Formula, Space group, Theory, Result
Pd(111)/K-terminated KMgF3(001) interface, -, ML-r²SCAN+rVV10 with HSE06 band edges, barrier height Φ_Bn 5.9 eV
Y15Al3Co2Po30, P2_1, ML-r2SCAN meta-GGA, hole effective mass 0.9 m₀
MgSe, R3m, ML-r²SCAN+rVV10, electron effective mass m* 0.22 m₀
Li6NbO5Cl, F-43m, ML-HSE06 hybrid DFT, estimated electronic band gap 6.2 eV